ML estimates (not calculations)

We ran ML-DFT (r2SCAN) on C in Al at 700 K and found that its free energy of grain boundary segregation is -0.46 eV. We ran ML-DFT (r2SCAN) on Ba in Co at 600 K and found that its free energy of grain boundary segregation is -2.21 eV.